Surrogate-model predictions

We ran ML-r2SCAN+rVV10 on tetragonal Ir3Si (110)/monoclinic As2Te3 (001) (remark: this method failed a lab check: work of separation) and found that its ideal work of separation is 3.13 J/m2. We ran ML-r2SCAN+rVV10 on cubic CoAl (110)/orthorhombic CoGe2 (110) and found that its ideal work of separation is 3.21 J/m2. We ran ML-r2SCAN+rVV10 on rhombohedral Bi (01-12)/cubic ZnTe (110) (remark: this method failed a lab check: work of separation) and found that its ideal work of separation is 0.29 J/m2. We ran ML-r2SCAN+rVV10 on the LaOBr (001)/Ni (001) interface (remark: this method failed a lab check: a work of adhesion's change between two substrates) and found that its ideal work of separation is 0.66 J/m2. When cubic ZrRu (100)/cubic Al (110) is calculated with ML-r2SCAN+rVV10, the ideal work of separation is 4.66 J/m2. We ran ML-r2SCAN+rVV10 on rhombohedral Al4C3 (0001)/tetragonal AuBr (001) and found that its ideal work of separation is 0.33 J/m2. When Fm-3m CoSi2(111) on Pm-3m Fe4N(100) is calculated with ML-r2SCAN+rVV10, the ideal work of separation is 4.17 J/m2. We ran ML-r2SCAN+rVV10 on Fm-3m Co(110) on R-3m Ba3Nb2O8(0001) (remark: this method failed a lab check: work of separation) and found that its ideal work of separation is 0.35 J/m2. When tetragonal FeNi (100)/cubic TmAu (110) is calculated with ML-r2SCAN+rVV10, the ideal work of separation is 3.56 J/m2. We ran ML-r2SCAN+rVV10 on cubic FeCo (110)/cubic ZnCr2O4 (100) (remark: this method failed a lab check: work of separation) and found that its ideal work of separation is 2.33 J/m2. When tetragonal AlInAs2 (001) [zincblende (100)]/tetragonal SnO (001) is calculated with ML-r2SCAN+rVV10, the ideal work of separation is 0.29 J/m2. When cubic YbHg (110)/cubic Ag (111) is calculated with ML-r2SCAN+rVV10, the ideal work of separation is 2.05 J/m2.